Cu2CdSnTe4 (Pmn21) by ML-r2SCAN → average LO phonon energy 18.5 meV
Ca9Zn3Sn3Ir3Pt5 (P4/mmm) by ML-r2SCAN → volume-normalised absorption cross-section of a small spherical particle in water over 400–700 nm 20.9 μm²/μm³